Within ML-r2SCAN with HSE06's shift, amorphous Ti-Nb-O (cation ratio Ti:Nb = 58:42) (remark: a learned potential made the glass; this method failed a lab check) is found to have a predicted Tauc bandgap E_g of 4.06 eV.

a-Al2O3 covered by Hf3Ag, with 4.5 interfacial O atoms per nm² was studied in ML-DFT-r2SCAN (remark: a learned potential made the glass; this method failed a lab check), where its gate electrode EWF equals 3.67 eV.

Within ML-DFT-r2SCAN, the (01-1) surface of CaSi2O5 (P-1) is found to have an ionisation energy of 6.73 eV.

Tl2BaO2 (R-3m) was studied in ML-DFT-r2SCAN, where its low-frequency dielectric constant equals 23.6.

SrHfO3/Ba0.5Ca0.5TiO3 on SrHf0.75Ti0.25O3(001) was studied in an ML model of a dielectric-dependent hybrid with spin–orbit coupling (remark: this method failed a lab check), where its VBO (SrHfO3 − Ba0.5Ca0.5TiO3) equals -0.79 eV.

BaSc2Re2O7 (I-42m) was studied in ML-DFT-r2SCAN, where its K_0 equals 175 GPa.

Within ML-DFT-r2SCAN, the (112) surface of Mg2Ti7O15 (P21/m) is found to have a γ_surf of 1.02 J m-2.

monolayer SnO on PtTe was studied in ML-r2SCAN+rVV10 with HSE06 band edges (remark: this method failed a lab check), where its barrier height Φ_Bn equals 2.38 eV.

Within an ML model of a learned potential, amorphous silicon-arsenic-tellurium-selenium (10 at.% Si, 13 at.% As, 28 at.% Te and 49 at.% Se) is found to have a volumetric mass density of 4.38 g/cm3.

Bi(0001) on top of Bi2Se3(0001) was studied in ML-r2SCAN+rVV10 with HSE06 band edges (remark: this method failed a lab check), where its barrier height Φ_Bn equals -0.97 eV.

The (001) surface plane of LiBeTeO4 (P4122) was studied in ML-DFT-r2SCAN, where its γ_surf equals 0.57 J m-2.

Within ML-DFT-r2SCAN, Mg3InN3 (P2/m) is found to have an electron effective mass m* of 0.191 m0.

Within ML-r2SCAN+rVV10, C10H8N4S (C2221) is found to have an average LTC at 300 K excluding isotope scattering, from r2SCAN Boltzmann transport calculations of 1.62 W/(m·K).

Al at the Zn position in CuZnO2 (Pmna) was studied in ML-DD-RSH-CAM (remark: further charges may be stable), where its transition level ε(+1/0) measured from the VBM equals 3.26 eV.

Ti3O3N2 (P1) was studied in ML-DFT-r2SCAN, where its low-frequency dielectric constant equals 37.7.

the LaOCl(001)/CuZn(110) interface was studied in ML-r2SCAN+rVV10 (remark: this method failed a lab check), where its work of separation W_sep equals 0.30 J m-2.

The (101) surface plane of KRhCo (Pnma) was studied in ML-RPBE, where its ΔE_O (RPBE) equals -0.35 eV.

Within ML-DFT-r2SCAN, a neutral O vacancy in BaBiTaO6 (P-31c) (O-rich) is found to have a defect formation enthalpy ΔH_f of 1.53 eV.

Within ML-DFT-r2SCAN, the (10-10) surface plane of Nb9Co5Ir3S18 (P63/mmc) is found to have a work function φ of 4.56 eV.

β-Al1.25In0.5Ga0.25O3/β-Al0.75In0.5Ga0.75O3 on β-Ga2O3(010) was studied in an ML model of a dielectric-dependent hybrid with spin–orbit coupling (remark: this method failed a lab check), where its CBO (β-Al0.75In0.5Ga0.75O3 − β-Al1.25In0.5Ga0.25O3) equals -0.45 eV.

A neutral Te vacancy in Sc2AlTe4 (Cmcm) (Te-rich) was studied in ML-r2SCAN+rVV10, where its defect formation enthalpy ΔH_f equals 2.89 eV.

Within ML-r2SCAN+rVV10 with HSE06 band edges, 1L ZrSe2 in contact with TiS2 (remark: this method failed a lab check) is found to have a barrier height Φ_Bn of 0.88 eV.

Within ML-DFT-r2SCAN, SrGe(AsO4)2 (C2/m) is found to have an ion-clamped dielectric constant of 3.12.

Within ML-DFT-r2SCAN, the (112) surface of Ti4Cr2GaGe (P-4m2) is found to have a work function φ of 4.17 eV.